crystal, space group, functional, result
Sr₁₇Ga₂N₃, "R3̄m, No. 166", ML-DFT-r2SCAN, bare plasma frequency ωpl 1.56 eV
AlRh₆Mg₅, "Immm, No. 71", ML-DFT-r2SCAN, bare plasma frequency ωpl 6.15 eV
PtCoTi₂, "P4/mmm, No. 123", ML-DFT-r2SCAN, bare plasma frequency ωpl 4.20 eV
Zr2Sc4Al2Rh3, I-4, ML-DFT-r2SCAN, bare plasma frequency ωpl 1.96 eV
Ag₈RaS₆, "R3̄, No. 148", ML-r2SCAN+rVV10, bare plasma frequency ωpl 1.87 eV
Au₉Ag₂Ca₃, "P1̄, No. 2", ML-DFT-r2SCAN, bare plasma frequency ωpl 4.48 eV
Ni₅Zn₉MgLuSr, "P4̄m2, No. 115", ML-DFT-r2SCAN, bare plasma frequency ωpl 4.37 eV
CuZr₂Si, "P2₁/m, No. 11", ML-DFT-r2SCAN, bare plasma frequency ωpl 3.29 eV
Sn₂Co₂Fe₃YC₂, "I4mm, No. 107", ML-DFT-r2SCAN, bare plasma frequency ωpl 2.03 eV
Mn₃Te₄, "P4̄b2, No. 117", "ML-r2SCAN+rVV10, from the Fermi surface", mean intraband plasma frequency 2.03 eV
YSi₉Pd₃, "P4/mmm, No. 123", ML-DFT-r2SCAN, bare plasma frequency ωpl 4.05 eV
Hf2SbS6, C2/m, ML-r2SCAN+rVV10, bare plasma frequency ωpl 1.83 eV